ML-r2SCAN with HSE06 band edges predicts that Nb3Au2 on O-terminated diamond(001) (remark: this method failed a lab check) has an n-type SBH of 3.23 eV.
ML-r2SCAN+rVV10 predicts that Ge2As2Se5 (10-11) (P-3m1, trigonal) has an E_vac − E_VBM of 5.06 eV.
ML-r2SCAN with hybrid band edges gives an amorphous Zn0.6Y0.4O1.2/3C-SiC stack (remark: a learned potential made the glass; this method failed a lab check) a conduction-band edge of the insulator above that of the semiconductor of 1.03 eV.
ML-r2SCAN+rVV10 with HSE06 band edges gives R-3m Th3N4(0001) on C2/c Ta2O5(110) a valence-band edge of the film above that of the substrate of 2.48 eV.
ML-r2SCAN gives Sc(SeO3)(OH) (P-1) a G-modulus of 26.4 GPa.
ML-r2SCAN+rVV10 gives bilayer PbF4 (remark: this method failed a lab check) a work of separation of 0.437 J/m².
ML-r2SCAN with hybrid band edges predicts that an amorphous La0.9Er0.1O1.5/gallium nitride stack (remark: a learned potential made the glass; this method failed a lab check; 4f levels left out) has a conduction-band edge of the insulator above that of the semiconductor of 1.65 eV.
ML-r2SCAN gives amorphous Fe0.73Zr0.17P0.1 (remark: a learned potential made the glass) a per-atom formation energy of -0.11 eV per atom.
ML-r2SCAN predicts that Zr8Sc3Al4In11 (Imm2) has an E_form of -0.47 eV per atom.
ML-DD-RSH-CAM gives F vacancy in Cs4Zn3F10 (Cmce) (remark: further charges may be stable) an E(0/-) - E_VBM of 8.68 eV.
ML-r2SCAN+rVV10 with HSE06 band edges predicts that the strontium sulfide (100) [Fm-3m]/indium monosulfide (010) [Pnnm] heterojunction, lattice match 2 has a valence-band edge of the film above that of the substrate of -0.12 eV.
ML-r2SCAN predicts that a neutral Fe vacancy in RbFe2P2 (I4/mmm) (Fe-rich) has an E_f of 1.26 eV.